Machine-learning estimates, not calculations

{"compound": "monoclinic hafnium(IV) oxide", "system": "potassium–lanthanum complex (K(Hf)–La(Hf))", "method": "ML-predicted HSE06", "complex binding energy for (K(Hf)–La(Hf))^× formed from K(Hf)^• + La(Hf)′ (isolated defects minus complex) [eV]": 0.63}